These calculated values have been blurred a little, so none is exact

Crystal	Symmetry	Case	Method	Remark	Result
monoclinic HfO2	-	nearest-neighbour pair of La at a site normally held by Hf and substitutional S on the O site	approximate HSE06	the host may rearrange around La_Hf–S_O(+7); La_Hf–S_O(+7) may not be converged; La_Hf–S_O(+5) may not be converged; the host may rearrange around La_Hf–S_O(+5); a level of La_Hf–S_O may be missing	transition level for +7/+5 relative to the VBM 0.53 eV
HfZrO4	Pc	Ta atom occupying a Hf site beside a La_Zr substitution, an ordered alloy	approximate HSE06	-	0/-1 level, VBM-referenced 4.51 eV